Machine-learning estimates, not calculations

Calculations on hexagonal Re(0001)/wurtz-stannite Cu₂MgSiS₄(010) with estimated r²SCAN+rVV10 (remark: this method failed a lab check: work of separation) yield a W_sep of 1.69 J/m².
With estimated r²SCAN+rVV10, we obtain for Fd-3m LaRu2(100) on I4/mmm Ca4Sb2O(001) (remark: this method failed a lab check: work of separation) a W_sep of 1.38 J/m².
With estimated r²SCAN+rVV10, we obtain for Ce(001)/N-terminated ε-Fe2N-structured Ta₂N(−12−11) (remark: this method has passed no lab check, and failed one on pairs that react) a W_sep of 2.98 J/m².
Calculations on cubic TiIr₃(100)/orthorhombic YGe(111) with estimated r²SCAN+rVV10 yield a W_sep of 3.78 J/m².
Calculations on L10 MnPt(110)/trigonal PtSe₂(0001) with estimated r²SCAN+rVV10 yield a W_sep of 1.43 J/m².
With estimated r²SCAN+rVV10, we obtain for R-3m LiPb(11-20) on Fm-3m LiF(100) (remark: this method failed a lab check: work of separation) a W_sep of 0.41 J/m².
With estimated r²SCAN+rVV10, we obtain for cubic LaNi₂(111)/hexagonal Ti(10-10) a W_sep of 3.12 J/m².
Calculations on tetragonal Ta₂Ni(110)/hexagonal TaS₂(0001) with estimated r²SCAN+rVV10 yield a W_sep of 3.06 J/m².